ScIr in contact with GaN(000-1) by ML-r2SCAN with HSE06 band edges (remark: this method failed a lab check) -> electron barrier 0.90 eV